Estimates, from a fitted model

Columns: ML-estimated point of fusion [K]; ML-estimated bulk modulus B [GPa]; ML-estimated Debye temperature Θ_D [K]; ML-estimated thermal conductivity [W/(m K)]
CsHBr$_{2}$ | 457 11.0 120 0.65
CeSn | 1753 58 210 5.2
europous bromide | 1044 28.8 160 1.0
Ca$_{6}$LaCd$_{11}$ | 1059 41.6 220 20
ScBr3 | 1009 15.5 170 1.7
Al$_{13}$Ba | 1091 66 420 41
Al11H17Si4 | 655 34.8 460 9
YNiN2 | 1764 152 470 15
SrIr | 1534 66 170 15
MnIn | 1173 64 280 20
Cr$_{3}$Pd$_{2}$Cl$_{13}$ | 644 15.8 210 2.0
Cs$_{2}$SiCl$_{6}$ | 708 10.6 140 0.61
Zn3Ga2S6 (C2) | 1453 61 320 4.0
scandium(III) iodide | 1009 13.9 130 1.2
Na$_{8}$HfO$_{6}$ | 1469 62 460 3.6
BaEuGeSe$_{4}$ | 1313 32.9 190 0.9
Gd26Ru8Ge9 | 1421 64 210 1.7
CuRb$_{2}$S$_{3}$I (F$\bar{4}$3m) | 805 19.1 170 0.64
MoSeI | 1347 48.4 220 3.3
FeI$_{4}$Tl | 645 13.4 110 0.54
Fe2NiTi | 1518 164 410 25
NaAs | 859 26.3 240 1.4
Ta$_{3}$Pt | 2622 259 270 9
K3LaBr6 | 895 14.3 150 0.71
Cs6NiCl8 (Fm-3m) | 856 15.6 140 0.60
I2O7 | 465 28.2 270 5.6
MnTe$_{3}$O$_{8}$ | 1120 72 340 2.5
K$_{2}$CdBr$_{4}$ | 762 14.7 140 0.76
TaSnPd | 1611 151 230 9
Tb$_{2}$Pb$_{2}$O$_{7}$ | 1819 165 370 1.6
Ca2AsBr | 1745 36.1 280 2.5
cubic rubidium calcium trichloride | 1059 25.1 240 1.6